| formula | method | remark | result |
|---|---|---|---|
| orthorhombic SrBi₂Ta₂O₉(100) on trigonal BaZnO₂(0001) | ML-r²SCAN+rVV10 with HSE06 band edges | - | valence band discontinuity ΔEv (positive if higher in SrBi₂Ta₂O₉) -0.76 eV |
| tetragonal Nd₂O₂Te(101) on rhombohedral La₂GeI₂(0001), lattice match 2 | ML-r²SCAN+rVV10 with HSE06 band edges | 4f levels left out | valence band discontinuity ΔEv (positive if higher in Nd₂O₂Te) 0.70 eV |
| cubic SrF₂(110) on trigonal Si₃N₄(101̄0) | ML-r²SCAN+rVV10 with HSE06 band edges | - | valence band discontinuity ΔEv (positive if higher in SrF₂) -3.75 eV |
| cubic InP(100) on cubic ZnS(100), lattice match 2 | ML-r²SCAN+rVV10 with HSE06 band edges | - | valence band discontinuity ΔEv (positive if higher in InP) 0.79 eV |